| Compound | Method | Interface energy [J/m²] |
|---|---|---|
| ZnS(001) contacted by W<sub>5</sub>Si<sub>3</sub> | ML-r2SCAN | 1.62 |
| AlAs(001) contacted by TaRh<sub>3</sub> | ML-r2SCAN | 0.67 |
| 4H-SiC(000-1) contacted by AuZn | ML-r2SCAN | 1.66 |
| 4H-SiC(000-1) contacted by Ir | ML-r2SCAN | 0.25 |